ML estimates for materials that may not exist.

Calculations on WSe₂ monolayer contacted by NbSe₂ with ML-r2SCAN+rVV10 yield a work of separation without relaxation of 0.32 J/m2.
Calculations on MoSSe monolayer (S side down) contacted by Mo (110) with ML-r2SCAN+rVV10 yield a work of separation without relaxation of 1.95 J/m2.
With ML-r2SCAN+rVV10, we obtain for ZrS₃ monolayer contacted by ZrSiS a work of separation without relaxation of 0.31 J/m2.
Calculations on GaTe monolayer contacted by Rh (100) with ML-r2SCAN+rVV10 yield a work of separation without relaxation of 1.64 J/m2.
Calculations on monolayer PtSe2 on IrTe2 with ML-r2SCAN+rVV10 yield a work of separation without relaxation of 0.38 J/m2.
With ML-r2SCAN+rVV10, we obtain for monolayer MoSSe (Se side down) on Ni(111) a work of separation without relaxation of 1.20 J/m2.
Calculations on ZrSe₃ monolayer contacted by Au (110) with ML-r2SCAN+rVV10 yield a work of separation without relaxation of 1.08 J/m2.
Calculations on HfSe₂ monolayer contacted by Ca₂N with ML-r2SCAN+rVV10 yield a work of separation without relaxation of 1.83 J/m2.
Calculations on ZrNCl monolayer contacted by NiTe₂ with ML-r2SCAN+rVV10 yield a work of separation without relaxation of 0.22 J/m2.
With ML-r2SCAN+rVV10, we obtain for GeSe monolayer contacted by Pd (111) a work of separation without relaxation of 2.26 J/m2.
With ML-r2SCAN+rVV10, we obtain for monolayer Bi2Te3 on TiS2 a work of separation without relaxation of 0.26 J/m2.
With ML-r2SCAN+rVV10, we obtain for WS₂ monolayer contacted by NiAl (110) a work of separation without relaxation of 0.58 J/m2.